Within ML-r²SCAN+rVV10 with HSE06 band edges, antimony-site tin (Sn_Sb) in antimony trichloride (space group R3̄) (remark: further charges may be stable) is found to have a (-1/0) charge transition level above the VBM of 1.48 eV. Within ML-HSE06, tellurium-site fluorine (F_Te) in Ba₂Sb₂Te₅ (space group P2₁/c) (remark: further charges may be stable) is found to have a (-1/0) charge transition level above the VBM of 0.71 eV.